# Machine-learning estimates for real and hypothetical materials (not simulated directly)

* a-InAsSbSe (atomic ratio In:As:Sb:Se = 10:24:6:60): ML-r2SCAN+rVV10 (remark: a learned potential made the glass) Young's modulus E 19 GPa